Estimated by a model fitted to DFT

We ran ML-r²SCAN+rVV10 on a NiSi (011) [Pnma]/Rb<sub>2</sub>Se<sub>3</sub> (110) [Cmc2<sub>1</sub>] junction (remark: this method failed a lab check: work of separation) and found that its work of separation is 0.74 J/m².

When Pm-3m VIr3(100) on Pnma Ru2Si(001) is calculated with ML-r²SCAN+rVV10, the work of separation is 5.42 J/m².

When a Pd<sub>20</sub>Te<sub>7</sub> (01-12) [R-3]/AlNbO<sub>4</sub> (001) [C2/m] junction is calculated with ML-r²SCAN+rVV10 (remark: this method failed a lab check: work of separation), the work of separation is 0.59 J/m².

When I4/mmm WSi2(110) on Pm-3m PrCd(111) is calculated with ML-r²SCAN+rVV10, the work of separation is 2.59 J/m².

We ran ML-r²SCAN+rVV10 on Pm-3m LiTl(100) on Pm-3n Nb3Sn(100) and found that its work of separation is 2.1 J/m².

We ran ML-r²SCAN+rVV10 on a Zr<sub>5</sub>Al<sub>3</sub>C (0001) [P6<sub>3</sub>/mcm]/MoC (10-10) [P-6m2] junction and found that its work of separation is 4.42 J/m².

We ran ML-r²SCAN+rVV10 on a Pd<sub>13</sub>Te<sub>3</sub> (111) [Fd-3m]/TaB (001) [Cmcm] junction and found that its work of separation is 4.51 J/m².

We ran ML-r²SCAN+rVV10 on a CaTi<sub>2</sub>O<sub>4</sub> (001) [Cmcm]/ZrGe<sub>2</sub> (001) [Cmcm] junction and found that its work of separation is 1.34 J/m².